## K₆Al₂ZnIn₈Ga₄Pt₉ (P-1, #2)
ML-DFT-r2SCAN results
K0: 38.3 GPa

## melt-quenched amorphous Te-Se-Si-Ge (27 at.% Se, 12 at.% Si and 6 at.% Ge, balance Te)
an ML model of a learned potential results
ρ: 4.67 g/cm³

## amorphous Sn66Zn19Si15 oxide
ML-DFT-r2SCAN results
remark: a learned potential made the glass
total dielectric constant (electronic + ionic): 12.9

## ZrNi on a Ge(110) substrate
ML-r2SCAN with HSE06 band edges results
remark: this method failed a lab check
n-type Schottky barrier height: 0.49 eV

## melt-quenched amorphous SiBZrON (32.1 at.% Si, 7.9 at.% B, 1.7 at.% Zr, 15.7 at.% O and 42.5 at.% N)
ML-r2SCAN+rVV10 results
remark: a learned potential made the glass
ΔEf: -1.48 eV/atom

## SrHfWO₆ (P-31c, #163)
ML-DFT-r2SCAN results
ε∞: 3.88

## CuIr₇ (P-6m2, #187), neutral point defect V(Ir), Ir-rich
ML-DFT-r2SCAN results
defect formation energy: 1.15 eV

## Cu₃Pa₂O₈ (P-1, #2), Cu vacancy hopping, ion charge: 2, path: the easiest
ML-r2SCAN on a learned potential's paths results
activation energy for migration: 1.13 eV

## (110)-oriented WCr₄Ir surface (F-43m, #216)
ML-DFT-r2SCAN results
surface formation energy: 3.20 J/m²

## NiGa₃ (Pm-3m, #221), Ga diffusing interstitially, path: the easiest
ML-r2SCAN on a learned potential's paths results
activation energy for migration: 0.20 eV

## monolayer MoSe₂/Cu(111) interface
ML-r2SCAN+rVV10 with HSE06 band edges results
remark: this method failed a lab check
n-type Schottky barrier height: 0.60 eV

## LiYSeO (R3m, #160)
ML-DFT-r2SCAN results
mh*: 0.85 m_0

## Ba₄CaSn₁₁O₁₆ (Pm, #6)
ML-DFT-r2SCAN results
remark: without LO-TO splitting
top zone-centre optical mode: 657 cm⁻¹

## Ti₃Sn₇O₂₀ (Cmmm, #65)
ML-DFT-r2SCAN results
predicted bandgap energy: 2.49 eV

## Co₈Bi₄H₄S₁₅O₅ (Pnnm, #58)
ML-r2SCAN+U results
mh*: 2.21 m_0

## CsRbZrTe₃ (P2₁/c, #14), point defect V(Zr), in the growth regime where the defect forms most readily
ML-r2SCAN+rVV10 with HSE06 band edges results
remark: further charges may be stable
energy of defect formation with the Fermi level at the gap centre: 1.24 eV